Estimates for ideal, clean interfaces

Q: What does estimated r2SCAN+rVV10 give for cubic CoSi(100) grown on cubic ZrRh3(100)?
A: The work of separation per unit area is 4.26 J/m^2.

Q: What does estimated r2SCAN+rVV10 give for Fd-3m ZnCr2O4(100) on I4/mmm SnF4(001)?
A: The work of separation per unit area is 1.58 J/m^2.